Predictions of a model fitted to DFT for materials that may not exist (not calculations):

With ML-r2SCAN, we obtain for a Ni/BeTe(001) Schottky junction an interface energy of 1.35 J/m².
Calculations on a ScIr/AlAs(001) Schottky junction with ML-r2SCAN yield an interface energy of 0.73 J/m².
With ML-r2SCAN, we obtain for a Mg₂Y/BP(001) Schottky junction an interface energy of -0.11 J/m².
With ML-r2SCAN, we obtain for a TiNi₃/BAs(001) Schottky junction an interface energy of 1.28 J/m².